Surrogate-model predictions

With surrogate HSE06, we obtain for a complex of substitutional arsenic on the nitrogen sublattice and a nitrogen vacancy in orthorhombic Si2N2O (remark: shallow levels aren't counted) a (-1/-2) level measured from the valence band maximum of 6.06 eV.
Calculations on the P-on-O substitution and a vacancy on the O sublattice side by side in α-Al2O3 with ML-estimated HSE06 yield a binding energy in the neutral charge state of 1.8 eV.
With surrogate HSE06, we obtain for Ca on Si's site next to Na on Si's site in α-quartz SiO2 (remark: shallow levels aren't counted) a transition level above valence band (-3/-4) of 4.93 eV.
With estimated r2SCAN, we obtain for the Si_N–V_N complex in rock-salt TiN a hopping barrier for long-range diffusion of 3.93 eV.
Calculations on a nearest-neighbor pair of an extra, interstitial C atom and substitutional Te on the O sublattice in α-BeO with ML-predicted HSE06 yield an equilibrium binding energy at the valence band's top of -2.46 eV.
With estimated HSE06, we obtain for Si on Sn's site next to interstitial H in rutile SnO2 a binding energy (positive if they attract) (Si_Sn(+1) + H_i(+1) → Si_Sn–H_i(+2)) of 0.03 eV.
Calculations on Lu on Ga's site next to Nb on Ga's site in wurtzite GaN with ML-predicted HSE06 yield a binding energy (positive if they attract) (Fermi level at the valence band's top) of 0.21 eV.
With surrogate HSE06, we obtain for mobile interstitial Mg carrying total charge 0 in hexagonal La2O3 a migration enthalpy of 0.8 eV.